Estimated by a model fitted to DFT

formula, method, remark, interfacial work of separation [J m-2]
tetragonal MoO2(101)/β-PbF2(111), ML-predicted r²SCAN+rVV10, this method failed a lab check: work of separation, 1.48
F-43m ZnS(110) on Pm-3m TlCl(110), ML-predicted r²SCAN+rVV10, -, 0.64
WC-type ZrTe(10-10)/orthorhombic Ba2ZnSb2(011), ML-predicted r²SCAN+rVV10, this method failed a lab check: work of separation, 0.64
Fm-3m LaP(100) on P-3m1 BaMg2P2(10-11), ML-predicted r²SCAN+rVV10, -, 1.03
hexagonal MoSe2(0001)/tetragonal LuPO4(100), ML-predicted r²SCAN+rVV10, -, 0.39
P63/mmc MnAs(10-10) on I-42d AgGaSe2(103), ML-predicted r²SCAN+rVV10, this method failed a lab check: work of separation, 0.91
monoclinic HfS3(001)/tetragonal AlInAs2(100) [zincblende (110)], ML-predicted r²SCAN+rVV10, -, 0.22
orthorhombic Ta3S2(010)/orthorhombic Sc2Se3(001), ML-predicted r²SCAN+rVV10, this method failed a lab check: work of separation, 0.35
Fm-3m Au(110) on Fm-3m Ni(111), ML-predicted r²SCAN+rVV10, -, 2.83
Pm-3n W(100) on Pnma Sb2S3(100), ML-predicted r²SCAN+rVV10, this method failed a lab check: work of separation, 2.87
F-43m CdSe(100) on F-43m ZnS(100), ML-predicted r²SCAN+rVV10, -, 0.85
fcc Pt(100)/orthorhombic GeAsSe(001), ML-predicted r²SCAN+rVV10, this method failed a lab check: work of separation, 1.85